Learned estimates of DFT results for known or invented materials (not first-principles results)

With ML-r2SCAN meta-GGA, we obtain for the (110) InPbOF3 surface (space group I213, cubic) an ionization potential of 6.72 eV.